Approximate values from a learned model for real and hypothetical materials

KPdAsS4(321) (I4/mcm, tetragonal)
functional: ML-r2SCAN+rVV10
specific surface energy: 0.2 J/m2

Gd2MgHfO6(100) (P2_1/m, monoclinic)
functional: ML-DFT (r2SCAN)
specific surface energy: 1.3 J/m2

Bi5Sn2O12 (C2/m), (100) surface
functional: ML-DFT (r2SCAN)
specific surface energy: 0.4 J/m2

CaNi3CuB(21-32) (P6/mmm, hexagonal)
functional: ML-DFT (r2SCAN)
specific surface energy: 1.8 J/m2

Hf3In4(010) (Immm, orthorhombic)
functional: ML-DFT (r2SCAN)
specific surface energy: 1.1 J/m2

Ge6UWO(111) (Pmn2_1, orthorhombic)
functional: ML-DFT (r2SCAN)
specific surface energy: 1.0 J/m2

Ba5SrMg4 (P4/mmm), (001) surface
functional: ML-DFT (r2SCAN)
specific surface energy: 0.4 J/m2

Ca4Ga6Ni5As3(0001) (R-3m, rhombohedral)
functional: ML-DFT (r2SCAN)
specific surface energy: 0.7 J/m2

LaAlSeS2(101) (Pnma, orthorhombic)
functional: ML-r2SCAN+rVV10
specific surface energy: 0.7 J/m2

Zn2GeON2 (I-4m2), (116) surface
functional: ML-DFT (r2SCAN)
specific surface energy: 1.7 J/m2

MgZr3O4N2 (P1), (110) surface
functional: ML-DFT (r2SCAN)
specific surface energy: 1.3 J/m2

thallium monosulfide(301) (I4/mcm, tetragonal)
functional: ML-DFT (r2SCAN)
specific surface energy: 0.2 J/m2